| compound | symmetry | theory | result |
|---|---|---|---|
| LaCo2Al | P63/mmc | ML-DFT-r2SCAN | interband imaginary permittivity ε″ at 1.25 eV 26.4 |
| C2/m AlNbO4(001) on Pbca HfO2(010) | - | ML-r2SCAN+rVV10 with HSE06 band edges | conduction band step from HfO2 to AlNbO4 -0.77 eV |